ML estimates for materials that may not exist

La5Ru2Zr (space group I4/mcm) was studied in ML-r²SCAN, where its imaginary dielectric function ε_2 (interband only) at 1.25 eV equals 39.

La2Zn2V (space group C2/m) was studied in ML-r²SCAN, where its imaginary dielectric function ε_2 (interband only) at 1.25 eV equals 36.

Within ML-r²SCAN, Y3Pt8Au (space group R3m) is found to have an imaginary dielectric function ε_2 (interband only) at 1.25 eV of 26.

Within ML-r2SCAN+rVV10, Sr4AlP2O (space group Cmcm) is found to have an imaginary dielectric function ε_2 (interband only) at 1.25 eV of 3.1.

Within ML-r²SCAN, Ta3Hg (space group Pm-3n) is found to have an imaginary dielectric function ε_2 (interband only) at 1.25 eV of 35.

Within ML-r²SCAN, Ti4ZnSi2Sb2Pd12 (space group Imma) is found to have an imaginary dielectric function ε_2 (interband only) at 1.25 eV of 35.

Within ML-r²SCAN, SmMn4Ga6 (space group I-42m) is found to have an imaginary dielectric function ε_2 (interband only) at 1.25 eV of 33.

Within ML-r²SCAN, SrRuIrB2 (space group I-4m2) is found to have an imaginary dielectric function ε_2 (interband only) at 1.25 eV of 5.3.